Approximate values from a learned model for materials that may not exist

Calculations on chlorine at the oxygen position in HoTaO4 (holmium tantalate) (C2/c) with ML-r2SCAN with HSE06 band edges (remark: further charges may be stable; 4f levels left out) yield a transition level ε(+1/0) measured from the VBM of 4.3 eV.

Calculations on monolayer PbI2 on ZrSiTe with ML-r2SCAN+rVV10 with HSE06 band edges (remark: this method failed a lab check) yield an n-type SBH of 0.7 eV.

With ML-r2SCAN+U, we obtain for NbCr3InCl12 (P-1) a predicted bandgap of 0.5 eV.

With ML-r2SCAN+U+rVV10, we obtain for Ra2AgO2I (P2_1/m) a predicted bandgap of 2.8 eV.

With ML-r2SCAN+rVV10, we obtain for amorphous Sn76Sb24 oxide (remark: a learned potential made the glass) a ρ of 6.4 g/cm^3.

Calculations on the (S_Th + Th_S) defect complex in ThS2 (thorium disulfide) (Pnma) (charge: 0) with ML-r2SCAN+rVV10 yield an energy cost of swapping two nearby atoms of 6.7 eV.

With an ML model of a dielectric-dependent hybrid+SOC, we obtain for the LaAl0.25In0.75O3–yttrium indium oxide heterointerface (substrate: LaInO3(001)) (remark: this method failed a lab check) a barrier height for holes going from LaAl0.25In0.75O3 to YInO3 of 0.1 eV.

Calculations on the (100) surface of ScSbGe (F-43m) with ML-r2SCAN yield a surface energy γ of 0.5 J/m^2.